- LiZn2ReN4 (Pmn21), Ti on Li's site: ML-r2SCAN with HSE06 band edges (remark: further charges may be stable) charge-state transition level (+1/0) under the CBM 0.38 eV
- cubic Al(110) deposited on cubic CoSi(110): ML-r2SCAN+rVV10 Φ(Al) − Φ(CoSi) -0.98 eV